Surrogate-model predictions

With estimated r2SCAN+rVV10, we obtain for Mg2Si(110) covered by Sr2Ta2O7(010) an ideal work of separation (W_sep) of 0.66 J m⁻².

With estimated r2SCAN+rVV10, we obtain for Pm-3m TiTc(110) on R-3c LaAlO3(11-20) (remark: this method failed a lab check: work of separation) an ideal work of separation (W_sep) of 2.08 J m⁻².

With estimated r2SCAN+rVV10, we obtain for MgSc2S4(100) covered by AlGaN2(100) [wurtzite (11-20)] an ideal work of separation (W_sep) of 1.36 J m⁻².

With estimated r2SCAN+rVV10, we obtain for tetragonal ZrO2(100) covered by K3AuO(110) an ideal work of separation (W_sep) of 1.31 J m⁻².